# Values estimated by a neural network (not calculations)

crystalline CdRh/a-Al<sub>2</sub>O<sub>3</sub> interface by ML-r²SCAN (remark: a learned potential made the glass) -> unrelaxed interfacial separation energy per unit area 1.03 J/m2
crystalline TaWC<sub>2</sub>/a-ZrO<sub>2</sub> interface, with 2 interfacial O atoms per nm² by ML-r²SCAN (remark: a learned potential made the glass) -> unrelaxed interfacial separation energy per unit area 3.59 J/m2